Formula; Theory; Remark; Reversible work per unit area to separate the interface into two free surfaces [J/m^2]
CuAu(101)/Ti2N(111); ML-r2SCAN+rVV10; this method failed a lab check; 2.7